Calculated results with some random noise added

crystal; space group; case; functional; remark; result
sinoite (Si2N2O); -; complex of substitutional B on the Si sublattice and F replacing an O atom; approximate HSE06; "B_Si–F_O(-2) is lower with its parts further apart; the host may rearrange around B_Si–F_O(-2)"; 0/-2 level, VBM-referenced 5.81 eV
4H-SiC; -; Al on the Si sublattice directly beside the B-on-Si substitution; approximate HSE06; -; thermodynamic -1/-2 level above the valence band 0.85 eV
monoclinic ZrO2; P21/c; substitutional lanthanum on the zirconium sublattice; approximate HSE06; "the host may rearrange around La_Zr(+1); the host may rearrange around La_Zr(+2)"; thermodynamic charge transition level (+2/+1) from the valence band -0.04 eV
HfSiO4; I41/amd; P in place of one Si atom next to the Si vacancy; approximate HSE06; "P_Si–v_Si(-3) may not be converged; P_Si–v_Si(-5) has rearranged away from the named sites; P_Si–v_Si(-5) may not be converged; P_Si–v_Si can rearrange into a lower defect"; transition level for -3/-5 relative to the VBM 5.98 eV
HfZrO4; Pc; one F atom in place of a host O atom immediately neighbouring a single Zr vacancy, an ordered alloy; approximate HSE06; "the host may rearrange around F_O–v_Zr(0); F_O–v_Zr can rearrange into a lower defect"; ε(0/-1) − E_V 1.82 eV
ZnTe; F-43m; complex of a Cl_Te substitution and Cl at a Te site; approximate HSE06; "the host may rearrange around Cl_Te–Cl_Te(0); the host may rearrange around Cl_Te–Cl_Te(-2)"; transition level for 0/-2 relative to the VBM 2.56 eV
β-Ga2O3; -; one S atom in place of a host O atom immediately neighbouring Ti occupying one Ga site; approximate HSE06; -; position of the +3/+1 level above the VBM 1.77 eV
zinc-blende GaP; F-43m; single Cd atom replacing Ga directly beside substitutional Mg on the Ga site; approximate HSE06; -; (-1/-2) level measured from the valence band maximum 0.14 eV
bulk 2H-MoS2; -; C_S-Re_Mo complex; approximate HSE06; -; 0/-1 thermodynamic level (from VBM) 1.41 eV
hexagonal La2O3; -; Hf on La's site next to a vacancy of O; approximate HSE06; -; location of ε(-2/-3) above the valence band edge 4.76 eV
wurtzite GaN; -; V_N-H_i complex; approximate HSE06; the atom fills the vacancy; (+2/0) level measured from the valence band maximum 1.78 eV
monoclinic HfO2; -; complex of magnesium at a hafnium site and titanium replacing a hafnium atom; approximate HSE06; -; position of the -2/-3 level above the VBM 4.22 eV
β-Si3N4; -; complex of Ge substituting for Si and a Hf_Si substitution; approximate HSE06; -; transition level above valence band (0/-2) 4.54 eV